Machine-learning estimates for materials that may not exist (not first-principles results):

ML-r2SCAN+rVV10 with HSE06 band edges run on K2S3Th [No. 12], V_S center (remark: further charges may be stable) finished: trap level Et − Ev (0/1−) = 3.7 eV
ML-DD-RSH-CAM run on EuGaNb4O18Sr5 [No. 2], V_Sr center (remark: further charges may be stable) finished: trap level Et − Ev (0/1−) = 1.8 eV
ML-r2SCAN with HSE06 band edges run on CdCu2GeSSe3 [No. 8], Al_Ge center (remark: further charges may be stable) finished: trap level Et − Ev (0/1−) = 0.0 eV
ML-r2SCAN with HSE06 band edges run on CaSnF6 [R-3], Nb on Sn's site (remark: further charges may be stable) finished: trap level Et − Ev (0/1−) = 7.7 eV
ML-r2SCAN+rVV10 with HSE06 band edges run on ZnGa2S4 [Imma], Zn vacancy (remark: further charges may be stable) finished: trap level Et − Ev (0/1−) = 0.4 eV
ML-r2SCAN+rVV10 with HSE06 band edges run on B2Te3 [No. 9], B_i center (remark: further charges may be stable) finished: trap level Et − Ev (0/1−) = 0.8 eV
ML-DD-RSH-CAM run on LaTe3Y [No. 63], Zr_Y center (remark: further charges may be stable) finished: trap level Et − Ev (0/1−) = 0.9 eV
ML-r2SCAN with HSE06 band edges run on LaScO3 [Pnma], Zr on La's site (remark: further charges may be stable) finished: trap level Et − Ev (0/1−) = 5.4 eV